ML estimates for known or invented materials (not simulated directly).

LiTlZnSe2 (P3m1) by ML-r²SCAN+rVV10 => G 17.6 GPa
Bi7WSb24S48 (Cm) by ML-r²SCAN and r²SCAN+rVV10 => ε_∞ 10.8